Calculated results with some random noise added

wurtzite GaN, complex of P substituting for N and a N_i interstitial by approximate HSE06 -> transition level above valence band (+1/0) 1.88 eV
polar orthorhombic HfO2, Sr-on-Hf substitution and Si at a site normally held by Hf side by side by approximate HSE06 (remark: some electrons of Si_Hf–Sr_Hf(-4) may be the host's own) -> (-2/-4) level measured from the valence band maximum 4.97 eV